# Learned estimates of DFT results for real and hypothetical materials

[ML-r2SCAN+U] NaBaMoF6 (P312): D_calc = 3.88 g/cm³
[ML-r²SCAN] K2CaCeO4 (P2/m): cohesive energy of the solid = 5.20 eV/atom
[ML-HSE06] ordered MgSiAs1.5P0.5 (C2), arsenic monovacancy (remark: further charges may be stable): (1+/0) thermodynamic transition level below the conduction band edge = 1.12 eV
[ML-r²SCAN] SrZn(SO4)2 (R-3), absolute temperature 300 K: phonon thermal conductivity = 1.82 W m⁻¹ K⁻¹
[ML-r2SCAN+rVV10] TeS2 (P21): universal anisotropic index = 4.3
[ML-r²SCAN] FrLaZnTe3 (Cmcm): vibrational free energy at 200 K = -29.2 meV per atom
[ML-r²SCAN] ErRuSi (Pnma): energy of zero-point lattice vibrations = 35.0 meV per atom
[ML-r²SCAN] ordered Hg0.25Zn0.75O (Pmn21), absolute temperature 300 K: c-axis lattice thermal conductivity = 4.3 W m⁻¹ K⁻¹